Estimates, from a fitted model

ML-estimated bandgap [electron volts]
B1 Cl3 F4 H6 O1 = 7.97
Cs2WO0.7Cl5.3 = 1.21
C2 I3 O13 Rb1 = 3.90
BaNaSb0.99As0.01S3 = 2.34
KNaCdF4 = 6.87
Pr2 Ru2 S7 = 0.81
Cd1 Nd2 S4 = 2.36
NaNd3GeS6.7O0.3 = 2.78